Values estimated by a neural network

Formula; Symmetry; Functional; Energy separation to the next conduction band [eV]
InSrS3; P21/c; ML-r2SCAN; 0.02
Ba2Sr3Ca3Ge4; P21/c; ML-r2SCAN; 0.23
Cu(SeH3)Cl; I213; ML-r²SCAN+rVV10; 0.04
Cs2FrInF6; Fm-3m; ML-r2SCAN; 2.43
Ba2WO5; Pnma; ML-r2SCAN; 0.01
BaHf4(VO4)6; P-3; ML-r2SCAN; 0.01
KHgSbTe3; P21/m; ML-r²SCAN+rVV10; 0.39
C13H9CoN5O5; C2/c; ML-r²SCAN+rVV10; 0.03
Fr2Rb4Ga4Pt2O13; P-6; ML-r2SCAN; 0.05
La2W2O7(SeO3)2; P-1; ML-r2SCAN; 0.04
Ba3GeSb; P21/c; ML-r²SCAN+rVV10; 0.06
Sr2H4Se4S9O3; P-1; ML-r²SCAN+rVV10; 0.10